{"formula": "Mg2Te3O8", "sg": "P2/m", "xc": "ML-r2SCAN meta-GGA", "E_form [eV/atom]": -1.71}
{"formula": "Ag(111)/Ca-terminated orthorhombic perovskite-structured CaZrO₃(010) stack", "xc": "ML-r2SCAN+rVV10 with HSE06 band edges", "ΦBn [eV]": 2.54}